Calculated results with some random noise added

{"formula": "zincblende ZnSe", "case": "pair made of a hydrogen interstitial defect and a hydrogen interstitial defect", "xc": "approximate HSE", "pair binding energy for Fermi energy at mid-gap (energy released on pairing) [eV]": 1.94}
{"formula": "diamond-cubic Ge", "case": "pair made of a carbon substitutional and a nitrogen substitutional", "xc": "approximate HSE", "pair binding energy for C(Ge)⁰ + N(Ge)⁰ → (C(Ge)-N(Ge))⁰ (energy released on pairing) [eV]": 0.52}
{"formula": "rutile GeO2", "sg": "P42/mnm", "case": "Si on Ge's site next to Si on Ge's site", "xc": "approximate HSE", "pair binding energy for Fermi energy at the valence band edge (energy released on pairing) [eV]": 0.26}
{"formula": "β-Ga2O3", "sg": "No. 12", "case": "pair made of titanium incorporated on the gallium sublattice and a gallium-site vacancy", "xc": "approximate HSE", "remark": "v_Ga can rearrange into a lower defect", "pair binding energy for neutral pair from neutral constituents (energy released on pairing) [eV]": 3.1}
{"formula": "hexagonal La2O3", "sg": "P-3m1", "case": "Ge on La's site next to Ge on La's site", "xc": "approximate HSE", "pair binding energy for neutral pair from neutral constituents (energy released on pairing) [eV]": 1.79}
{"formula": "rhombohedral perovskite AlLaO3", "case": "oxygen divacancy", "xc": "approximate HSE", "pair binding energy for V(O)⁰ + V(O)⁰ → (V(O)-V(O))⁰ (energy released on pairing) [eV]": -0.11}
{"formula": "wurtzite AlN", "sg": "P63mc", "case": "Be on Al's site next to Li on Al's site", "xc": "approximate HSE", "pair binding energy for Be(Al)⁰ + Li(Al)⁰ → (Be(Al)-Li(Al))⁰ (energy released on pairing) [eV]": 0.6}
{"formula": "ordered Hf0.5Zr0.5O2", "sg": "No. 7", "case": "pair made of aluminum incorporated on the zirconium sublattice and gallium incorporated on the hafnium sublattice, an ordered alloy", "xc": "approximate HSE", "remark": "the host may rearrange around Al_Zr–Ga_Hf(0)", "pair binding energy for neutral pair from neutral constituents (energy released on pairing) [eV]": 1.1}
{"formula": "cubic BAs", "case": "arsenic–boron divacancy", "xc": "approximate HSE", "remark": "v_As–v_B can rearrange into a lower defect; v_As(0) can rearrange into a lower defect", "pair binding energy for neutral pair from neutral constituents (energy released on pairing) [eV]": 2.53}
{"formula": "beta-Si3N4", "sg": "P63/m", "case": "B on Si's site next to interstitial H", "xc": "approximate HSE", "pair binding energy for Fermi energy at the valence band edge (energy released on pairing) [eV]": 0.44}
{"formula": "monoclinic HfO2", "sg": "No. 14", "case": "pair made of lanthanum incorporated on the hafnium sublattice and yttrium incorporated on the hafnium sublattice", "xc": "approximate HSE", "remark": "the host may rearrange around La_Hf–Y_Hf(0)", "pair binding energy for La(Hf)⁰ + Y(Hf)⁰ → (La(Hf)-Y(Hf))⁰ (energy released on pairing) [eV]": 1.03}
{"formula": "sinoite (Si2N2O)", "case": "pair made of carbon incorporated on the nitrogen sublattice and a nitrogen-site vacancy", "xc": "approximate HSE", "remark": "C_N–v_N can rearrange into a lower defect; v_N(0) can rearrange into a lower defect; v_N can rearrange into a lower defect", "pair binding energy for C(N)¹⁻ + V(N)⁰ → (C(N)-V(N))¹⁻ (energy released on pairing) [eV]": 0.31}